ML-r²SCAN+rVV10 gives BaGeS3 (space group Cmce) (remark: without LO-TO splitting) a maximum zone-center phonon frequency (no LO-TO splitting) of 451 cm⁻¹.
ML-HSE predicts that Na4Mg5Ag6Sn2Ge3S20 (space group I-4) (remark: without LO-TO splitting) has a maximum zone-center phonon frequency (no LO-TO splitting) of 412 cm⁻¹.